# Properties predicted by machine learning for known or invented materials (not first-principles results)

Compound & Space group & System & Functional & Remark & Result \\
\hline
NbAs(103) [I4$_{1}$md]/Y$_{2}$O$_{3}$(110) [Ia$\bar{3}$] stack & - & - & ML-r²SCAN+rVV10 & this method failed a lab check & ideal work of separation 1.04 J m⁻² \\
Bi$_{6}$Hg$_{2}$Sc & C2/m & - & ML-hybrid DFT (HSE06) & - & estimated band gap 0.00 eV \\
Al$_{2}$Ni$_{3}$Pt$_{13}$Y$_{2}$ & P4/mmm & - & ML-DFT (r2SCAN) & - & E$_{f}$ -0.73 eV atom⁻¹ \\
GdSi$_{2}$ on diamond(001) & - & - & ML-DFT (r2SCAN) & - & energy per unit interface area 3.53 J m⁻² \\
CuSc3O6 & Imma & - & ML-DFT (r2SCAN) & - & E$_{f}$ -3.00 eV atom⁻¹ \\
AlAsP (75% P)/GaAsP (12.5% P) interface (substrate: Al$_{0.375}$Ga$_{0.625}$P(110)) & - & - & ML-HSE06 + SOC & this method failed a lab check & ΔE$_{c}$ (second layer relative to the first layer) 0.43 eV \\
BeEr$_{2}$Pd$_{6}$ & Fm$\bar{3}$m & paired Be-on-Pd and Pd-on-Be antisites, charge: 0 & ML-DFT (r2SCAN) & - & site-exchange energy for two neighboring atoms 2.22 eV \\
Al$_{2}$GeN$_{4}$Zn & I$\bar{4}$2m & hydrogen interstitial defect & an ML model of the study of a defect (r²SCAN, against HSE06's band edges) & further charges may be stable & defect formation energy at mid-gap under the most favorable growth conditions 1.69 eV \\
Al$_{4}$CoRhSc$_{2}$ & Amm2 & - & ML-DFT (r2SCAN) & - & shear modulus G 50 GPa \\
OS$_{2}$Sc$_{2}$ & P1 & temperature: 300 & ML-r²SCAN+rVV10 & - & average lattice thermal conductivity κ$_{L}$ at 300 K without isotope scattering (Boltzmann transport equation, r2SCAN) 5.3 W/(m K) \\
AlMg$_{2}$O$_{5}$ & Cmcm & - & ML-r²SCAN+U & - & B$_{0}$ 132 GPa \\
LaO$_{6}$RhS & P$\bar{3}$1c & - & ML-DFT (r2SCAN) & - & shear modulus G 59 GPa \\
LaYO$_{3}$(001) [Pnma]/InP(110) [F$\bar{4}$3m] heterojunction & - & - & ML-r²SCAN+rVV10 with HSE06 band edges & - & ΔE$_{v}$ (film relative to the substrate) -1.92 eV \\
amorphous In$_{2}$O$_{3}$-MgO-Ga$_{2}$O$_{3}$ (molar ratio 37.9:48.5:13.6) & - & - & ML-r²SCAN+rVV10 & a learned potential made the glass & formation energy per atom (E$_{form}$) -2.11 eV atom⁻¹ \\
amorphous Al$_{2}$O$_{3}$-SiO$_{2}$ (molar ratio 65.3:34.7) & - & - & ML-DFT (r2SCAN) & a learned potential made the glass & estimated bandgap with tail states 4.29 eV \\
Ba$_{3}$P$_{2}$Se$_{8}$ & P2$_{1}$/c & zinc on the barium site, in the growth regime where the defect forms most readily & ML-r²SCAN+rVV10 with HSE06 band edges & further charges may be stable & defect formation energy E^f for a mid-gap Fermi level 1.48 eV \\